Approximate values from a learned model for possibly hypothetical materials

ML-r2SCAN run on Sr9Cu2Zn4O14 (space group C2/m), Cu and Zn on each other's sites, charge: 0 finished: site-exchange energy for two neighboring atoms = 1.41 eV
ML-r2SCAN run on tetragonal SrMgGe (space group P4/nmm), Sr and Mg on each other's sites, charge: 0 finished: site-exchange energy for two neighboring atoms = 2.53 eV
ML-r2SCAN+rVV10 run on orthorhombic BeC₄N₆ (space group Pnma), C and N on each other's sites, charge: 0 finished: site-exchange energy for two neighboring atoms = 2.02 eV
ML-r2SCAN run on hexagonal TiNbSn₂ (space group P6₃/mmc), Sn and Nb on each other's sites, charge: 0 finished: site-exchange energy for two neighboring atoms = 2.51 eV
ML-r2SCAN run on Y2Pt2O7 (space group Fd-3m), Y and Pt on each other's sites, charge: 0 finished: site-exchange energy for two neighboring atoms = 3.82 eV
ML-r2SCAN run on trigonal lithium stannate (space group P3₁12), Li and Sn on each other's sites, charge: 0 finished: site-exchange energy for two neighboring atoms = 1.34 eV
ML-r2SCAN run on orthorhombic Be₂PN₃ (space group Cmc2₁), N and P on each other's sites, charge: 0 finished: site-exchange energy for two neighboring atoms = 10.25 eV
ML-r2SCAN run on cubic Ir₃Rh (space group Pm-3m), Rh and Ir on each other's sites, charge: 0 finished: site-exchange energy for two neighboring atoms = 0.14 eV